Approximate values from a learned model for known or invented materials

crystal, functional, grain boundary segregation free energy [eV]
solid solution of sulfur in copper at a temperature of 400 K, ML-DFT-r2SCAN, -1.0
Sc in Ru at 500 K, ML-DFT-r2SCAN, -0.6
solid solution of hafnium in palladium at a temperature of 450 K, ML-DFT-r2SCAN, 0.0
solid solution of indium in gold at a temperature of 600 K, ML-DFT-r2SCAN, -0.3
Te in hcp Co at 500 K, ML-DFT-r2SCAN, -0.8
Ru in Au at 550 K, ML-DFT-r2SCAN, -0.1
solid solution of lithium in copper at a temperature of 650 K, ML-DFT-r2SCAN, -0.2
solid solution of bismuth in tungsten at a temperature of 750 K, ML-DFT-r2SCAN, -2.3
solid solution of strontium in silver at a temperature of 550 K, ML-DFT-r2SCAN, -0.9
solid solution of manganese in gold at a temperature of 600 K, ML-DFT-r2SCAN, 0.0
Hf in Pt at 600 K, ML-DFT-r2SCAN, -0.1
solid solution of sulfur in ruthenium at a temperature of 900 K, ML-DFT-r2SCAN, -1.6
solid solution of barium in tungsten at a temperature of 500 K, ML-DFT-r2SCAN, -3.1
solid solution of iodine in platinum at a temperature of 400 K, ML-DFT-r2SCAN, -1.1
solid solution of beryllium in gold at a temperature of 400 K, ML-DFT-r2SCAN, -0.5
solid solution of chlorine in tantalum at a temperature of 800 K, ML-DFT-r2SCAN, -1.9